Machine-learning estimates, not calculations

formula & functional & remark & result \\
\hline
Pm-3m PdCu3(110) on I41/amd MoB(001) & estimated r²SCAN+rVV10 & - & work of separation per unit area 3.4 J/m^2 \\
SrMg(110)/Ba₂MgWO₆(110) interface & estimated r²SCAN+rVV10 & this method failed a lab check: work of separation & work of separation per unit area 1.82 J/m^2 \\
ScS(100)/KDyS₂(101̄4) interface & estimated r²SCAN+rVV10 & this method failed a lab check: work of separation & work of separation per unit area 0.62 J/m^2 \\
Sr₃SnO(110)/WC(101̄0) interface & estimated r²SCAN+rVV10 & - & work of separation per unit area 1.62 J/m^2 \\
RuB₂(100)/body-centered cubic W(100) interface & estimated r²SCAN+rVV10 & - & work of separation per unit area 5.1 J/m^2 \\
Fm-3m Ir(100) on P63/mmc ZrNi3(10-10) & estimated r²SCAN+rVV10 & - & work of separation per unit area 5.64 J/m^2 \\
Cmcm LaRh(010) on Pnma SrNbO3(010) & estimated r²SCAN+rVV10 & - & work of separation per unit area 2.83 J/m^2 \\
interface between Zn(0001) and tetragonal zirconia-type ZrO₂(101) & estimated r²SCAN+rVV10 & this method failed a lab check: a work of adhesion's change between two substrates & interface separation energy 0.5 J/m^2 \\
interface between Pb(001) and Si-terminated Ti₃SiC₂(0001) & estimated r²SCAN+rVV10 & this method has passed no lab check, and failed one on pairs that react & interface separation energy 1.1 J/m^2 \\
interface between La(001) and V-terminated VB₂(0001) & estimated r²SCAN+rVV10 & this method has passed no lab check, and failed one on pairs that react & interface separation energy 2.83 J/m^2 \\
Fm-3m PmPo(100) on C2 Ni5Ge3(100) & estimated r²SCAN+rVV10 & - & work of separation per unit area 2.18 J/m^2 \\
Ge₂Sb₂Te₅(0001)/TiO₂(101) (I4₁/amd) interface & estimated r²SCAN+rVV10 & - & work of separation per unit area 0.27 J/m^2 \\